# Learned estimates of DFT results for materials that may not exist (not simulated directly)

ML-RPBE run on Ge2 Li1 Ru2(001) surface (space group I4/mmm) finished: O adsorption energy (RPBE) = 0.3 eV
an ML model of the study of adsorption in HSE06 (starting from r2SCAN's structures) run on Ag4 Mg1 Sc3(110) surface (space group P4/mmm) finished: E_ads(O) from HSE06 = -2.7 eV
ML-RPBE run on C3 Co1 Ti4(01-18) surface (space group R-3m) finished: N adsorption energy (RPBE) = -1.9 eV
ML-RPBE run on Al5 La5 Sr1(10-13) surface (space group P-3m1) finished: N adsorption energy (RPBE) = -1.9 eV